compound, space group, theory, result
Ba3Ga4Mg31Pd2Zn6, "P-3m1, No. 164", ML-r²SCAN, ħω_p 3.21 eV
CuLa2Se2Te2, "R3m, No. 160", ML-r²SCAN, shear modulus G 12.2 GPa
"cubic NaF(100) on tetragonal SnO2(100), fit 2", -, ML-r2SCAN+rVV10 with HSE06 band edges, valence-band offset (NaF minus SnO2) -1.35 eV
Ga2HfO5, "Immm, No. 71", "ML-r2SCAN, quasi-harmonic to first order", direction-averaged linear expansion coefficient αL(300 K) computed with the r2SCAN functional 5.9 ppm/°C